According to ML-r2SCAN, tetragonal Fe-Rh-Al compound FeRhAl5 (P-4m2) has a predicted energy band gap of 0.0 eV. According to ML-r2SCAN+rVV10, Pm-3m TmAu(110) on Fm-3m Ag(111) (remark: this method failed a lab check) has a work of separation of 2.2 J/m2. At the ML-HSE06 + SOC level, the Al0.6875In0.3125P–AlAs0.4375P0.3125Sb0.25 heterointerface, strained to InP (001) (remark: this method failed a lab check) shows a CBO (AlAs0.4375P0.3125Sb0.25 − In0.3125Al0.6875P) of 0.1 eV. According to ML-r2SCAN, monoclinic nickel cobalt selenide (NiCo3Se8) (P2/m) has a formation energy per atom of -0.3 eV/atom. According to ML-r2SCAN, monoclinic Ru-Rh-Pd compound Ru2RhPd6 (C2/m) has a Drude plasma energy ħΩ_p of 4.4 eV. According to ML-r2SCANh, monoclinic La3Cu4Ni2Sb3O18 (C2) (remark: without LO-TO splitting) has a highest optical phonon frequency at Γ of 706 1/cm. According to ML-r2SCAN+rVV10, monoclinic lanthanum yttrium scandium sulfide (La2YScS6) (P21/c) has an effective hole mass of 0.9 m_e. At the ML-r2SCAN+rVV10 level, amorphous Si0.55Ta0.36Hf0.09Ox (remark: a learned potential made the glass) shows a formation energy relative to the pure elements of -3.0 eV/atom. At the ML-r2SCAN+rVV10 level, amorphous Si56B18Mg18Al8 oxynitride with 5% N (remark: a learned potential made the glass) shows a formation energy relative to the pure elements of -2.8 eV/atom. At the ML-r2SCAN level, Ba2Nb3Sb3RuAu3 (Cm) shows a resistivity ρ at 300 K of 123 μΩ·cm. At the ML-r2SCAN+rVV10 with HSE06 band edges level, single-layer BiOBr contacted by Rh (110) (remark: this method failed a lab check) shows an n-SBH of -0.4 eV. According to ML-r2SCAN+rVV10 with HSE06 band edges, the CaS (100)/ThNiSn (100) heterojunction has a VBO (CaS − ThNiSn) of -2.5 eV. According to ML-r2SCAN, hexagonal Ta-Nb-Ir compound TaNbIr16 (P-62m) has a modulus of rigidity of 202 GPa. According to ML-r2SCAN, amorphous SiO2/HfO2 with a mixed-oxide dipole layer (75% Pm, 25% Dy) (remark: a learned potential made the glass; this method failed a lab check; the HfO2 is largely crystalline) has a Vth shift of -0.51 V. At the ML-r2SCAN+rVV10 with HSE06 band edges level, MgAu (100) deposited on InGaP2 (100) [zincblende (110)] (remark: this method failed a lab check) shows an n-SBH of 0.9 eV. According to ML-r2SCAN+D3, amorphous Te26Sb15S59 (remark: a learned potential made the glass) has an energy of formation (E_form) of 0.0 eV/atom. According to ML-HSE06 + SOC, the Ga0.6875Al0.3125As–In0.6875Ga0.3125As0.75Sb0.25 heterointerface, strained to In0.75Al0.25As (001) (remark: this method failed a lab check) has a VBO (Al0.3125Ga0.6875As − In0.6875Ga0.3125As0.75Sb0.25) of -0.2 eV. According to ML-r2SCAN on a learned potential's paths, Ca diffusion via vacancies in cubic calcium antimonide (CaSb) (Pm-3m) (path: the easiest) has a migration energy of 0.6 eV. According to ML-r2SCAN+rVV10, the (110) surface plane of orthorhombic barium zirconium sulfide (BaZrS3) (Cmcm) has an E_vac − E_VBM of 5.7 eV. At the ML-r2SCAN+rVV10 with HSE06 band edges level, monoclinic MoTe2 (001) deposited on Si2CN4 (100) (remark: this method failed a lab check) shows an n-SBH of 3.5 eV. According to an ML model of the study of a defect (r2SCAN+rVV10, against HSE06's band edges, with one trapped carrier's self-interaction removed), an Al substitutional on Mg (Al(Mg)) in trigonal magnesium platinum hafnium iodide (Mg6PtHf5I36) (P321) (remark: further charges may be stable) has a defect formation energy at mid-gap under the most favorable growth conditions of 0.5 eV. At the ML-r2SCAN, quasi-harmonic to first order level, tetragonal Sc-Co-Ru compound Sc6CoRu2 (I4/mmm) shows a mean linear thermal expansion coefficient at room temperature from r2SCAN of 9 ppm/K. According to ML-r2SCAN, amorphous Al0.64Si0.29Ti0.07Ox (remark: a learned potential made the glass) has an energy of formation (E_form) of -3.1 eV/atom. At the ML-HSE06 + SOC level, the MgS0.4375Se0.375Te0.1875–Cd0.5625Mg0.4375S0.6875Te0.3125 heterointerface, strained to InP (001) (remark: this method failed a lab check) shows a VBO (MgS0.4375Se0.375Te0.1875 − Cd0.5625Mg0.4375S0.6875Te0.3125) of -0.6 eV.